These calculated values have been blurred a little, so none is exact.

The table lists the approximate HSE06 with spin–orbit coupling change in n-type Schottky barrier height for the selenium dopant replacing germanium at site 7 of plane 1, next to 3 Ti, 2 Ge and 1 Si atoms, in an amorphous Ti0.50(Si,Ge)0.50 contact to Si0.5Ge0.5 (wide sample 3) as about 0.0 eV.
The approximate r2SCAN+rVV10 with HSE06 band edges number for the φBn of hexagonal NiAs (10-10)/tetragonal AgAlS2 (101) (remark: this method failed a lab check: a barrier's change between two metals on one substrate) is 1.98 eV.
Property: ΔEv (BiClTe relative to MoSeTe); system: MoSeTe/BiClTe bilayer (remark: this method failed a lab check: barrier for holes); approximate r2SCAN+rVV10 with HSE06 band edges value: -1.5 eV.
The approximate HSE06 data give the metastable (0/-1) charge transition level below the CBM for the Al-Al pair (Al_Hf–Al_Hf) in monoclinic HfO2 as about 2.85 eV.
Evaluating the binding energy (energy released on pairing) for neutral pair from neutral constituents for Be on Ga's site next to Li on Ga's site in wurtzite GaN (P63mc) (remark: the host may rearrange around Be_Ga–Li_Ga(0)) with approximate HSE06 gives 0.8 eV.
The (+3/+2) charge transition level above the VBM obtained with approximate r2SCAN for the N-P pair (N_O–P_Si) in zircon (ZrSiO4) (remark: the host may rearrange around N_O–P_Si(+3)) is about 0.27 eV.
At the approximate PBE0 level, the binding energy (energy released on pairing) for N_O[0] + H_i[+1] ⇌ (N_O-H_i)[+1] for N on O's site next to interstitial H in rutile SnO2 (P42/mnm) is about -0.17 eV.
Turning to the Ga-H pair (Ga_Hf–H_i) in HfZrO4 (Pc, ordered arrangement of the alloy atoms), the approximate HSE06 (+1/0) charge transition level below the CBM amounts to 5.0 eV.
As for the N-vacancy pair (N_O–Va_O) in rhombohedral LaAlO3 (R-3c), the binding energy (energy released on pairing) for N_O[+1] + Va_O[+2] ⇌ (N_O-Va_O)[+3] with approximate HSE06 comes out at about 0.13 eV.
Note on interfacial Fe occupying Al or In lattice sites in the In0.5Al0.5As/InP(001) heterostructure (1.43×10¹⁴/cm²): ΔE_seg (InP bulk → interface) with approximate r2SCAN is 0.0 eV.
With exchange and correlation described by approximate r2SCAN with hybrid band edges, the conduction band offset (CBO, B0.9Al0.1O1.5 relative to GaN) for amorphous B0.9Al0.1O1.5 on GaN (remark: a learned potential made the glass; this method failed a lab check: barrier for electrons) is about 4.2 eV.
The approximate HSE06 value of the binding energy (energy released on pairing) for neutral pair from neutral constituents for the Ga-Sr pair (Ga_Hf–Sr_Hf) in HfZrO4 (Pc, ordered arrangement of the alloy atoms) (remark: the host may rearrange around Ga_Hf–Sr_Hf(0)) is about 1.11 eV.
